Rough figures, taken from calculations and perturbed at random

compound; symmetry; case; method; remark; result
Al2O3; -; S_i [-2], θ-phase; approximate r2SCAN; -; migration barrier (along [0 1 0]) 1.55 eV
HfZrO4; Pc; Ga replacing a Hf atom paired with Ta on the Hf site, an ordered alloy; approximate HSE06; -; fixed-charge binding energy (q = -1) 0.04 eV
wurtzite GaN; -; F at a N site next to Sn in place of one Ga atom; approximate HSE06; -; binding energy for all-neutral constituents 1.54 eV
silicon; -; Se atom occupying a Si site beside Ga on the Si site; approximate HSE06; -; fixed-charge binding energy (q = +1) 1.43 eV
alpha-quartz GeO2; P3121; N on O's site next to Si on Ge's site; approximate HSE06; -; 0/-1 charge-state transition energy above the VBM 3.71 eV
monoclinic HfO2; -; nearest-neighbor pair of a La_Hf substitution and a Ca_Hf substitution; approximate HSE06; -; association energy for Ca_Hf(-2) + La_Hf(-1) → Ca_Hf–La_Hf(-3) -0.05 eV
wurtzite AlN; -; complex of a Ga atom occupying an Al site and Ge replacing an Al atom; approximate HSE06; -; energy gain upon Ga_Al(0) + Ge_Al(+1) → Ga_Al–Ge_Al(+1) -0.14 eV
4H-SiC; -; substitutional O on the C sublattice beside O at a C site; approximate HSE06; O_C–O_C(+4) may not be converged; pair binding energy (O_C(+2) + O_C(+2) → O_C–O_C(+4)) -1.9 eV
BN; P63/mmc; H interstitial in charge state +1, hexagonal; approximate r2SCAN; -; hopping barrier for long-range diffusion (within the (0 0 1) plane) 0.27 eV
rock-salt MgO; -; F at a site normally held by O directly beside N substituting for O; approximate HSE06; -; +1/0 level relative to the VBM 2.17 eV
beta-Si3N4; P63/m; first-neighbour pair formed by P substituting for Si and Ge occupying one Si site; approximate HSE06; -; binding energy of the pair in charge state +1 0.27 eV
SiGe, ordered as zinc blende (the real alloy is random); -; missing germanium atom beside arsenic substituting for silicon; approximate HSE06; "As_Si–v_Ge(0) can rearrange into a lower defect; As_Si–v_Ge(-1) can rearrange into a lower defect"; transition level above valence band (0/-1) 0.03 eV
CuAu-I ordered InGaAs2; -; Be-on-Ga substitution as a nearest neighbour of the Zn_Ga substitutional defect, an ordered alloy; approximate HSE06; at or just beyond a band edge in HSE06; 0/-2 level, VBM-referenced -0.16 eV
zinc-blende GaP; -; Mg_Ga-Si_Ga pair; approximate HSE06; -; neutral-state association energy 2.35 eV
α-quartz SiO2; P3221; complex of a C_O substitution and Zr at a Si site; approximate HSE06; "C_O–Zr_Si(+2) may not be converged; the host may rearrange around C_O–Zr_Si(+1)"; thermodynamic +2/+1 level above the valence band 2.91 eV
diamond (C); -; Al on C's site next to a vacancy of C; approximate HSE06; -; transition level above valence band (0/-1) 1.31 eV
monoclinic ZrO2; -; Cl on O's site next to F on O's site; approximate HSE06; -; binding energy (Fermi level at mid-gap) 0.22 eV
Y2O3; Ia-3; F migration by the vacancy mechanism, bixbyite, on O's site, paired with a vacancy of O, charge +1; approximate HSE06; -; rate-limiting migration barrier (in all three dimensions) 2.08 eV
beta-Ga2O3; C2/m; vacancy of O next to a vacancy of O; approximate HSE06; -; binding energy (positive if they attract) (between neutral defects) 0.08 eV
zinc-blende GaAs; F-43m; N on As's site next to interstitial Li; approximate HSE06; -; neutral complex dissociation energy -0.48 eV
zinc-blende AlAs; F-43m; C on As's site next to Te on As's site; approximate HSE06; -; binding energy (attraction positive) for C_As(-1) + Te_As(+1) → C_As–Te_As(0) 0.6 eV